Values estimated by a neural network for possibly hypothetical materials:

We ran ML-DFT-HSE06 on Rb₃Ga₅As₁₄ [No. 195] and found that its estimated E_gap is 1.40 eV.
We ran ML-DFT-HSE06 on CrPSe [No. 198] and found that its estimated E_gap is 1.70 eV.
We ran ML-r2SCAN+U on LaCd₂O₄ [No. 15] and found that its formation energy is -2.01 eV/atom.
When the (100) surface of Sr4AsNSe [I4mm] (from the bulk band edges) is calculated with ML-DFT-HSE06, the ionization potential is 3.08 eV.
When the Zr₂Si₃ (101) surface [No. 51] is calculated with ML-DFT-r2SCAN, the surface formation energy is 1.68 J m-2.
We ran ML-r2SCAN+rVV10 on PbYCuTe3 [C2/m] (remark: without LO-TO splitting) and found that its highest-frequency Γ mode without LO–TO splitting is 171 cm⁻¹.
When the K₀.₅Ag₀.₅Nb₀.₇₅Sb₀.₂₅O₃/KTaO₃ heterojunction, pseudomorphic on PbSnO₃(001) is calculated with an ML model of a dielectric-dependent hybrid with spin–orbit coupling (remark: this method failed a lab check), the valence band discontinuity ΔE_v (positive if higher in K₀.₅Ag₀.₅Nb₀.₇₅Sb₀.₂₅O₃) is 0.14 eV.
We ran ML-r2SCAN+rVV10 on bilayer InGeTe3 (remark: this method failed a lab check) and found that its work of separation is 0.264 J m-2.
We ran ML-HSE06 with spin–orbit coupling on the In₀.₃₁₂₅Ga₀.₆₈₇₅As₀.₆₂₅P₀.₃₇₅/Ge heterojunction, pseudomorphic on GaAs(110) (remark: this method failed a lab check) and found that its conduction band discontinuity ΔE_c (positive if higher in Ge) is 0.01 eV.
We ran ML-r2SCAN+rVV10 on amorphous Sb₀.₃₆Ge₀.₃₁Te₀.₂₇Se₀.₀₆ (remark: a learned potential made the glass) and found that its energy of formation is 0.08 eV/atom.
We ran ML-DFT-r2SCAN on Lu8Hf3Se18 [C2/m] and found that its electron effective mass is 0.59 m0.
When LuB₃O₆ [No. 29] is calculated with ML-DFT-r2SCAN, the hole mass is 5.5 m0.